Surrogate-model predictions

1. Pm-3m TbZn (111)/P6_3/mmc BaAgSb (0001) interface: surrogate r²SCAN+rVV10 (remark: this method failed a lab check: work of separation) ideal work of separation (W_sep) 1.4 J/m²
2. Cmcm HfGe2 (021)/Pnma Ni2Si (101) interface: surrogate r²SCAN+rVV10 ideal work of separation (W_sep) 2.9 J/m²
3. Cmc2_1 Cs2Se3 (010)/R-3m NaInSe2 (10-14) interface: surrogate r²SCAN+rVV10 ideal work of separation (W_sep) 0.3 J/m²
4. Fm-3m Mg2Sn(110) on Fddd Sc2Te3(001): surrogate r²SCAN+rVV10 ideal work of separation (W_sep) 0.6 J/m²
5. I4/mcm Mo5Si3 (110)/P4/nmm Ba2OTe (001) interface: surrogate r²SCAN+rVV10 (remark: this method failed a lab check: work of separation) ideal work of separation (W_sep) 0.8 J/m²
6. interface between Ce (111) and SnO2 (110): surrogate r²SCAN+rVV10 (remark: this method failed a lab check: a work of adhesion's change between two substrates) separation work 3.2 J/m²
7. interface between Pt (001) and ReB2 (10−10): surrogate r²SCAN+rVV10 (remark: this method has passed no lab check, and failed one on pairs that react) separation work 5.3 J/m²
8. Pm-3m CuAu3 (100)/R-3m LaCuO2 (01-12) interface: surrogate r²SCAN+rVV10 (remark: this method failed a lab check: work of separation) ideal work of separation (W_sep) 1.2 J/m²
9. P6/mmm NbB2 (10-11)/P6_3/mcm Y5Ge3 (10-10) interface: surrogate r²SCAN+rVV10 ideal work of separation (W_sep) 3.1 J/m²
10. P6/mmm BaAg5 (0001)/R-3c AlF3 (10-11) interface: surrogate r²SCAN+rVV10 (remark: this method failed a lab check: work of separation) ideal work of separation (W_sep) 0.7 J/m²
11. Pm-3m YPt3(110) on I4/mcm W5Si3(110): surrogate r²SCAN+rVV10 ideal work of separation (W_sep) 4.7 J/m²
12. P2_13 CoSi (100)/Fd-3m Ti2C (111) interface: surrogate r²SCAN+rVV10 ideal work of separation (W_sep) 4.7 J/m²